Surrogate-model predictions

Formula & Method & Remark & Ideal work of separation [J/m^2] \\
\hline
film of A15 Nb3Te(100) on c-BN(110) & ML-estimated r2SCAN+rVV10 & this method failed a lab check: work of separation & 2.05 \\
Ir(001)/Hf-terminated SrHfO3(101) (orthorhombic perovskite type) stack & ML-estimated r2SCAN+rVV10 & this method failed a lab check: a work of adhesion's change between two substrates & 1.93 \\
film of cubic LaPt2(111) on hcp Os(10-11) & ML-estimated r2SCAN+rVV10 & - & 3.97 \\
film of AlB2-type YSi2(10-10) on cubic Laves phase PrPt2(110) & ML-estimated r2SCAN+rVV10 & - & 3.19 \\
film of hexagonal WB2(0001) on rock-salt TbAs(100) & ML-estimated r2SCAN+rVV10 & - & 2.9 \\
film of cubic Fe(110) on cubic BaNbO3(100) & ML-estimated r2SCAN+rVV10 & - & 2.63 \\
film of fcc Co(100) on hexagonal V2AlC(10-10) & ML-estimated r2SCAN+rVV10 & - & 2.71 \\
film of rhombohedral YOF(0001) on hexagonal ZnS(0001)B & ML-estimated r2SCAN+rVV10 & - & 0.41 \\
film of cubic AcH2(111) on rhombohedral Pt3Te4(0001) & ML-estimated r2SCAN+rVV10 & - & 1.79 \\
film of cubic ZrN(100) on tetragonal ZnF2(101) & ML-estimated r2SCAN+rVV10 & this method failed a lab check: work of separation & 1.73 \\
film of cubic PtAl(110) on hexagonal Hf(0001) & ML-estimated r2SCAN+rVV10 & - & 4.12 \\
film of tetragonal Ti5Te4(100) on orthorhombic MgTi2O5(001) & ML-estimated r2SCAN+rVV10 & this method failed a lab check: work of separation & 0.88 \\
film of bcc Cs(110) on tetragonal Hf2Si(211) & ML-estimated r2SCAN+rVV10 & - & 0.74 \\
film of orthorhombic SrCaGe(001) on monoclinic YTaO4(001) & ML-estimated r2SCAN+rVV10 & - & 0.96 \\
R-3m RbDyS2(10-14) on Pm-3m BaZrO3(110) & ML-estimated r2SCAN+rVV10 & - & 0.93 \\
film of rhombohedral GeTe(11-20) on rhombohedral CaCN2(01-12) & ML-estimated r2SCAN+rVV10 & - & 0.38 \\
film of hexagonal Tm(10-11) on orthorhombic Ru5Si3(010) & ML-estimated r2SCAN+rVV10 & - & 4.22 \\
film of tetragonal CoSn2(101) on cubic ScSb(100) & ML-estimated r2SCAN+rVV10 & - & 0.95 \\
R-3c Zr3O(0001) on F-43m GaAs(110) & ML-estimated r2SCAN+rVV10 & this method failed a lab check: work of separation & 2.82 \\
film of fcc Au(110) on stannite Cu2CdGeTe4(110) & ML-estimated r2SCAN+rVV10 & this method failed a lab check: work of separation & 1.32 \\
Im-3m W(110) on Fd-3m LiZn(111) & ML-estimated r2SCAN+rVV10 & - & 2.95 \\
film of tetragonal WSi2(001) on SiC(100) [F-43m] & ML-estimated r2SCAN+rVV10 & this method failed a lab check: work of separation & 3.91 \\
Fm-3m PaN(100) on Pm-3m FeRh(100) & ML-estimated r2SCAN+rVV10 & - & 3.17 \\
film of hexagonal YGa2(11-20) on orthorhombic RuB2(100) & ML-estimated r2SCAN+rVV10 & - & 2.74 \\
film of orthorhombic BaAg2(011) on hexagonal Mg(0001) & ML-estimated r2SCAN+rVV10 & - & 1.1 \\
film of tetragonal Ti5Si4(001) on cubic MgAu(100) & ML-estimated r2SCAN+rVV10 & - & 2.81 \\
P63/mmc Ti3AlC2(0001) on Im-3m Na(110) & ML-estimated r2SCAN+rVV10 & - & 1.29 \\
P213 PdGa(110) on Pm-3n V3Sn(100) & ML-estimated r2SCAN+rVV10 & - & 3.18 \\
film of orthorhombic Nb3B4(001) on cubic KHgF3(100) & ML-estimated r2SCAN+rVV10 & this method failed a lab check: work of separation & 4.25 \\
film of tetragonal CdZnTe2(112) [zincblende (110)] on monoclinic Zn2V2O7(110) & ML-estimated r2SCAN+rVV10 & - & 0.39 \\
film of rhombohedral GeSb2Te4(0001) on monoclinic Cu2SiS3(010) & ML-estimated r2SCAN+rVV10 & - & 0.27 \\
film of tetragonal V8N(100) on cubic RuAl(110) & ML-estimated r2SCAN+rVV10 & - & 6.08 \\